ML estimates (not simulated directly).

Calculations on the (121) surface of TiFe4GeO8 (space group Pmm2) with ML-r²SCAN+U yield a specific surface energy of 0.95 J/m². Calculations on the point defect Pr$_{Zr}$ in ZrTa$_{2}$O$_{7}$ (space group P-1, no. 2) with ML-DD-RSH-CAM (remark: further charges may be stable; 4f levels left out) yield a (0/-) CTL above the VBM of 1.73 eV. With ML-r²SCAN+rVV10, we obtain for the 1L-PtS$_{2}$/Co(0001) interface an unrelaxed work of separation W$_{sep}$ of 1.61 J/m². With ML-r²SCAN with HSE06 band edges, we obtain for a CoSn$_{2}$/6H-SiC(0001) Schottky contact (remark: this method failed a lab check) an n-SBH of 1.05 eV. Calculations on the CdS/In$_{0.5}$Ga$_{0.5}$P interface grown on Zn$_{0.6875}$Mg$_{0.3125}$Se(001) with ML-HSE06 with spin–orbit coupling (remark: this method failed a lab check) yield a valence band offset of CdS with respect to In$_{0.5}$Ga$_{0.5}$P of -0.92 eV. Calculations on the (1 1 0) surface of CsRb$_{2}$CuO$_{2}$ (space group I4/mmm, no. 139) with an ML model of the study of adsorption in HSE06+D4 (starting from r²SCAN's structures) yield a HSE06-D4 adsorption energy of H$_{2}$O of -0.90 eV. With ML-r²SCAN+rVV10, we obtain for Ru(0001) bonded to TiO$_{2}$(100) (rutile structure) (remark: this method failed a lab check) a work of separation of 1.31 J/m². With ML-HSEsol, we obtain for RaTiO$_{3}$ (space group P6$_{3}$/mmc, no. 194) a predicted electronic band gap of 3.37 eV. With ML-r²SCAN+rVV10, we obtain for CsHfS$_{2}$F (space group P2$_{1}$/m, no. 11) an effective hole mass of 1.00 m0. Calculations on the point defect V$_{N}$ in magnesium silicon nitride (space group P6$_{3}$/mmc, no. 194) with an ML model of the study of a defect (r²SCAN, against HSE06's band edges) (remark: further charges may be stable) yield a defect formation energy E$_{f}$ (E$_{F}$ at midgap, most favorable chemical potentials) of 2.07 eV. With ML-HSE06, we obtain for Bi$_{2}$RuO$_{5}$ (space group P2$_{1}$/c, no. 14) a predicted electronic band gap of 1.52 eV. Calculations on non-crystalline SiScON (33.1 at.% Si, 5 at.% Sc, 38.4 at.% O and 23.5 at.% N) with ML-r2SCAN (remark: a learned potential made the glass) yield a predicted bandgap energy with band tails included of 3.14 eV. With ML-r2SCAN, we obtain for a dilute Mg solute in Ti (space group Im-3m) an enthalpy of solution from the pure element of 0.58 eV. With ML-r2SCAN, we obtain for La$_{3}$Ga$_{8}$IrPd$_{2}$ (space group R32, no. 155) an E$_{form}$ of -0.76 eV/atom. Calculations on La2HoV3O12 (space group P21) with ML-HSE06 yield an E$_{form}$ of -3.10 eV/atom. Calculations on amorphous Ta45Si35Mg20 oxynitride with 23% N with ML-HSE06 (remark: a learned potential made the glass) yield a predicted bandgap energy with band tails included of 3.67 eV.